Estimated by a model fitted to DFT

monoclinic HfO2 in P21/c, complex of a P atom occupying a Hf site and W on the Hf site by surrogate HSE06 → binding energy at E_F = the host's own trapped hole's level 0.39 eV